Surrogate-model predictions for possibly hypothetical materials (not simulated directly).

When orthorhombic VZr$_{2}$Nb$_{2}$B$_{6}$ (Immm, orthorhombic) is calculated with ML-DFT (r2SCAN), the best-axis ρλ is 15.5 ×10⁻¹⁶ Ω m².